Surrogate-model predictions for possibly hypothetical materials (not first-principles results)

compound; space group; system; method; remark; (1+/0) CTL above the VBM [eV]
Ba3YAgGeTe7; P2_1/c; Y-on-Ba antisite; ML-HSE06; further charges may be stable; 1.01
Ga7AlN8; Cm; interstitial Ga; ML-r2SCAN with HSE06 band edges; further charges may be stable; 3.46
ScGaAs2; P-4m2; As on Sc's site; ML-r2SCAN with HSE06 band edges; further charges may be stable; 0.65
Ca2O(SO4); C2/m; interstitial Ca; ML-HSE06; further charges may be stable; 4.36
BaFe2Si2O8; C2/c; Sn on Fe's site; ML-DD-RSH-CAM; further charges may be stable; 5.08
SrO; Fm-3m; Y-for-Sr substitution; ML-r2SCAN with HSE06 band edges; further charges may be stable; 4.83
CdZn3Se4; P-4m2; Al-for-Zn substitution; ML-HSE06; further charges may be stable; 2.09
CsZnAlF6; Imma; interstitial F; ML-HSE06; further charges may be stable; 0.45
ZrTaAlTe2O10; Pm; O vacancy; ML-r2SCAN with HSE06 band edges; further charges may be stable; 2.56
Ca5Ge2N6; C2/m; interstitial Ge; ML-DD-RSH-CAM; further charges may be stable; 2.42
Ti3N4; I-43d; interstitial Ti; ML-HSE06; further charges may be stable; 1.27
CaHfO3; R-3c; interstitial Hf; ML-HSE06; further charges may be stable; 5.40